compound, theory, remark, separation work [J/m2]
cubic LaSb(100)/cubic BaO(100) stack, ML-r²SCAN+rVV10, this method failed a lab check, 0.72
monoclinic SrGeO3(10-1)/orthorhombic Ag2O3(010) stack, ML-r²SCAN+rVV10, this method failed a lab check, 1.31
orthorhombic CuSbS2(001)/TaSi2(10-11) [P6/mmm] stack, ML-r²SCAN+rVV10, this method failed a lab check, 1.18
"P41212 SiO2(001) on Pm-3m BaSnO3(110), fit 2", ML-r²SCAN+rVV10, this method failed a lab check, 2.71
tetragonal Si3Ge(112) [diamond structure (110)]/trigonal SiO2(10-10) stack, ML-r²SCAN+rVV10, this method failed a lab check, 2.62
"hexagonal Co(0001)/cubic InP(110) stack, coincidence cell 4", ML-r²SCAN+rVV10, this method failed a lab check, 2.16
rhombohedral NaYS2(0001)/orthorhombic FeAs2(101) stack, ML-r²SCAN+rVV10, this method failed a lab check, 0.40
"hexagonal YInO3(11-20)/cubic Si(110) stack, coincidence cell 3", ML-r²SCAN+rVV10, this method failed a lab check, 1.92